Machine-learning estimates for materials that may not exist (not simulated directly)

| crystal | space group | functional | reflectivity (550 nm) [%] |
|---|---|---|---|
| BaPt2GaGe | P4/nmm | ML-r2SCAN meta-GGA | 56.5 |
| RhPtAgSn | F-43m | ML-r2SCAN meta-GGA | 49.2 |
| La₄SrBa₁₄Se₁₉ | P1̄, #2 | ML-r2SCAN+rVV10 | 11.3 |
| Ta₆SiSnSb₂ | C2/m, #12 | ML-r2SCAN meta-GGA | 51.0 |
| In2AuZnSn | P21/m | ML-r2SCAN meta-GGA | 80.1 |
| W2Os3Ga | Pmma | ML-r2SCAN meta-GGA | 54.5 |
| Sc₂YLa | Cmmm, #65 | ML-r2SCAN meta-GGA | 60.2 |
| CuScAs₂ | P4/nmm, #129 | ML-r2SCAN meta-GGA | 50.6 |
| ScMnCrGe₄Rh₇ | R3̄m, #166 | ML-r2SCAN meta-GGA | 48.9 |
| ZnGeRh | R3̄m, #166 | ML-r2SCAN meta-GGA | 50.3 |
| RhPd₂Y | P4/mmm, #123 | ML-r2SCAN meta-GGA | 45.6 |
| Mg15Ga4GeAu6 | P-6m2 | ML-r2SCAN meta-GGA | 69.2 |
| In₂Ca₃B₇C₁₄ | Pmm2, #25 | ML-r2SCAN meta-GGA | 23.2 |
| Cu₅Pd₅Zn₂ | Pmmm, #47 | ML-r2SCAN meta-GGA | 60.9 |
| RbY2Cr2O5Se2 | P4/mmm | ML-r2SCAN meta-GGA | 14.6 |
| Th24AgGe8Sb3Se12 | P63/mmc | ML-r2SCAN+rVV10 | 39.6 |
| Pu3RhGa3 | Cmcm | ML-r2SCAN meta-GGA | 53.8 |
| Rh₄Y₃Ge₄ | Immm, #71 | ML-r2SCAN meta-GGA | 49.0 |
| SbSi₂ | C2/m, #12 | ML-r2SCAN+rVV10 | 42.7 |
| ZnIn₃Ti₄ | P4/mmm, #123 | ML-r2SCAN meta-GGA | 48.5 |
| ScCu4W | F-43m | ML-r2SCAN meta-GGA | 60.0 |
| La2PdPt3Co4 | P-4m2 | ML-r2SCAN meta-GGA | 53.1 |
| Ga₃Zn₄VTi₂ | Cmc2₁, #36 | ML-r2SCAN meta-GGA | 51.6 |
| Hf₂Pu₂S₅ | C222₁, #20 | ML-r2SCAN+rVV10 | 31.8 |